Estimates, from a fitted model

compound | ML-estimated thermal conductivity λ [W/(cm K)]
Na6Al2SnO7: 0.019
SrNiBi3: 0.11
Zn0.84Be0.04Mg0.12Se0.97Rh0.03: 0.034
LaOPSe2: 0.017
Gd2Mo5O13: 0.034
RbAg2Br3: 0.0024
Cd0.94Mn0.06Te: 0.026
Cr4Sb3 (Cm): 0.029
NaY3Se5: 0.017
CeSbTe2O: 0.0073
NiTa3O6: 0.037
DySr4Fe3O10: 0.031
TbMnP0.9V0.1O: 0.033
RbBiAlIBr6: 0.0031
chromium diarsenide: 0.064
Eu2SiO5: 0.043
Zn0.365Ga0.453S0.92Se0.08: 0.044
I2O7 (C2/c): 0.056
LaCo4Sb9Ge3: 0.029
MnVS3: 0.025
Rb2IrO3: 0.019
SiGeTe3 (#148): 0.012
CsLaTmCoO5: 0.015
Ga0.6B0.4: 0.46